Properties predicted by machine learning (not simulated directly)

| Formula | Symmetry | Case | Method | Remark | Result |
|---|---|---|---|---|---|
| amorphous zinc indium gallium germanium oxide (In/(Zn+In+Ga+Ge) = 0.08, Ga/(Zn+In+Ga+Ge) = 0.06, Ge/(Zn+In+Ga+Ge) = 0.03) | - | - | ML-r2SCAN | a learned potential made the glass | static dielectric constant 12.4 |
| Ta<sub>3</sub>ScN<sub>2</sub>(10-12) surface | P6<sub>3</sub>/mmc | - | ML-r2SCAN | - | work function 3.73 eV |
| amorphous Co–Fe–P (76 at.% Co, 16 at.% Fe and 8 at.% P) | - | - | ML-r2SCAN | a learned potential made the glass | formation energy 0.01 eV/atom |
| amorphous Ga–Ge–As–Te (17 at.% Ga, 6 at.% Ge, 23 at.% As and 54 at.% Te) | - | - | ML-r2SCAN with HSE06's shift | a learned potential made the glass; this method failed a lab check | predicted Tauc gap 0.76 eV |
| amorphous SiBiTiO<sub>x</sub> (Si:Bi:Ti = 54:24:22) | - | - | ML-r2SCAN+rVV10 | a learned potential made the glass | formation energy -2.71 eV/atom |
| InPtFeO<sub>5</sub> | Pbam | - | ML-r2SCAN+U | - | bulk modulus 189 GPa |
| amorphous Al64La26Hf10 oxide | - | - | ML-r2SCAN+rVV10 | a learned potential made the glass | density 4.88 g/cm³ |
| amorphous Ga–Te–Se (7 at.% Ga, 87 at.% Te and 6 at.% Se) | - | - | ML-r2SCAN+D3 | a learned potential made the glass | formation energy 0.04 eV/atom |
| GaP(210) surface | F-43m | - | ML-RPBE | - | adsorption energy of H by RPBE 0.19 eV |
| Fe(110) on Al-ended Ti2AlN(0001) (211 MAX structure) | - | - | ML-r2SCAN+rVV10 | this method failed a lab check | work of separation 3.97 J/m² |
| Au<sub>5</sub>Pd<sub>8</sub>Zn<sub>5</sub>NbSc | P1 | - | ML-r2SCAN | - | predicted band gap 0.00 eV |
| film of Ti<sub>3</sub>Pt<sub>5</sub> on O-terminated diamond(100) | - | - | ML-r2SCAN with HSE06 band edges | this method failed a lab check | electron barrier 3.01 eV |
| SrZr<sub>0.5</sub>Hf<sub>0.5</sub>O<sub>3</sub>/barium titanate (substrate: PrScO<sub>3</sub>(001)) | - | - | an ML model of a dielectric-dependent hybrid + spin-orbit coupling | this method failed a lab check | hole barrier from the first layer into the second -0.90 eV |
| Ag<sub>3</sub>Pt | I4/mmm | - | ML-r2SCAN | - | phonon-limited resistivity at 300 K 2.57 μΩ cm |
| Sn2OsBe | P4/mmm | - | ML-r2SCAN | - | bulk modulus 128 GPa |
| KGdTe2 | R-3m | (0001) surface, from the bulk band edges | ML-HSE06 | - | ionization energy 2.20 eV |